Estimated by a model fitted to DFT

crystal & functional & remark & result \\
\hline
P6/mmm ZrB2(11-20) on Pm-3m HfIr3(100) & surrogate r²SCAN+rVV10 & - & work of separation per unit area 5.6 J m⁻² \\
I4/mcm Mo2B(001) on I-42m Cu2ZnGeS4(001) & surrogate r²SCAN+rVV10 & this method failed a lab check: work of separation & work of separation per unit area 2.7 J m⁻² \\
CoSi2 (110) (Fm-3m)/Nb3S4 (10-10) (P63/m) stack & surrogate r²SCAN+rVV10 & - & work of separation per unit area 1.9 J m⁻² \\
Fddd TiSi2(001) on Fd-3m ScNi2(111) & surrogate r²SCAN+rVV10 & - & work of separation per unit area 5 J m⁻² \\
P6/mmm NdGa2(0001) on Pm-3n V3Sn(111) & surrogate r²SCAN+rVV10 & - & work of separation per unit area 3.8 J m⁻² \\
Ir (111) (Fm-3m)/Cr2AlC (0001) (P63/mmc) stack & surrogate r²SCAN+rVV10 & - & work of separation per unit area 6.2 J m⁻² \\
FeCo (110) (Pm-3m)/InBO3 (10-14) (R-3c) stack & surrogate r²SCAN+rVV10 & this method failed a lab check: work of separation & work of separation per unit area 1.5 J m⁻² \\
Fm-3m Co2MnGa(110) on Cc Cu2GeSe3(010) & surrogate r²SCAN+rVV10 & this method failed a lab check: work of separation & work of separation per unit area 2 J m⁻² \\
P63/mmc Nb4AlC3(0001) on P-3m1 CaMg2N2(0001) & surrogate r²SCAN+rVV10 & this method failed a lab check: work of separation & work of separation per unit area 1.4 J m⁻² \\
P4/mbm YB4(110) on P6/mmm YCo5(10-10) & surrogate r²SCAN+rVV10 & - & work of separation per unit area 4.5 J m⁻² \\
ScPd3 (100) (Pm-3m)/YbPd (111) (Pm-3m) stack & surrogate r²SCAN+rVV10 & - & work of separation per unit area 3.1 J m⁻² \\
FeAs2 (101) (Pnnm)/ZnIn2Se4 (100) (I-4) stack & surrogate r²SCAN+rVV10 & - & work of separation per unit area 0.8 J m⁻² \\
BaNb4O6 (001) (P4/mmm)/LaB6 (111) (Pm-3m) stack & surrogate r²SCAN+rVV10 & - & work of separation per unit area 1 J m⁻² \\
VB2 (10-11) (P6/mmm)/InS (100) (Pnnm) stack & surrogate r²SCAN+rVV10 & this method failed a lab check: work of separation & work of separation per unit area 1 J m⁻² \\
PdSb2 (110) (Pa-3)/Ca3SnO (110) (Pm-3m) stack & surrogate r²SCAN+rVV10 & this method failed a lab check: work of separation & work of separation per unit area 1.7 J m⁻² \\
K2PtCl6 (100) (Fm-3m)/CdO (100) (Fm-3m) stack & surrogate r²SCAN+rVV10 & - & work of separation per unit area 0.3 J m⁻² \\
Fddd TiGe2(010) on F-43m InP(111)B & surrogate r²SCAN+rVV10 & this method failed a lab check: work of separation & work of separation per unit area 1.4 J m⁻² \\
MgI2 (0001) (P-3m1)/C (111) (Fd-3m) stack & surrogate r²SCAN+rVV10 & - & work of separation per unit area 0.7 J m⁻² \\
I41/amd Mo2N(001) on I41md NbAs(001) & surrogate r²SCAN+rVV10 & - & work of separation per unit area 4.1 J m⁻² \\
NiSb2 (110) (Pnnm)/LaH2 (110) (Fm-3m) stack & surrogate r²SCAN+rVV10 & - & work of separation per unit area 1.6 J m⁻² \\
Ti (0001) (P63/mmc)/Ba2Nb5O9 (001) (P4/mmm) stack & surrogate r²SCAN+rVV10 & - & work of separation per unit area 2.8 J m⁻² \\
CrB (021) (Cmcm)/La4Ti3O12 (0001) (R-3) stack & surrogate r²SCAN+rVV10 & this method failed a lab check: work of separation & work of separation per unit area 2.3 J m⁻² \\
Co2Si (101) (Pnma)/TiSb2 (101) (I4/mcm) stack & surrogate r²SCAN+rVV10 & - & work of separation per unit area 3 J m⁻² \\
Mo3B2 (201) (P4/mbm)/Cu2HgSiTe4 (110) (I-42m) stack & surrogate r²SCAN+rVV10 & this method failed a lab check: work of separation & work of separation per unit area 2.1 J m⁻² \\
Nb5Se4 (110) (I4/m)/Sr3SnO (110) (Pm-3m) stack & surrogate r²SCAN+rVV10 & - & work of separation per unit area 1 J m⁻² \\
Ce (001)/Ti-terminated Ti5Si3 (0001) interface & surrogate r²SCAN+rVV10 & this method has passed no lab check, and failed one on pairs that react & interface separation energy 2.7 J m⁻² \\
TaSb2 (20-1) (C2/m)/Bi4Se3 (0001) (R-3m) stack & surrogate r²SCAN+rVV10 & - & work of separation per unit area 0.5 J m⁻² \\
C2/m CoGe(001) on Pm-3m CuAu3(100) & surrogate r²SCAN+rVV10 & - & work of separation per unit area 2.9 J m⁻² \\
BaF2 (110) (Fm-3m)/Na2Te (111) (Fm-3m) stack & surrogate r²SCAN+rVV10 & - & work of separation per unit area 0.6 J m⁻² \\
AgMg(110) on Sc2Si2O7(110) (thortveitite structure) & surrogate r²SCAN+rVV10 & this method failed a lab check: a work of adhesion's change between two substrates & interface separation energy 0.9 J m⁻² \\
YSi2 (10-11) (P6/mmm)/MoO2 (100) (P42/mnm) stack & surrogate r²SCAN+rVV10 & - & work of separation per unit area 1.5 J m⁻² \\
Zn(0001) on Sn-ended CaSnO3(010) (orthorhombic perovskite structure) & surrogate r²SCAN+rVV10 & this method failed a lab check: a work of adhesion's change between two substrates & interface separation energy 1.1 J m⁻² \\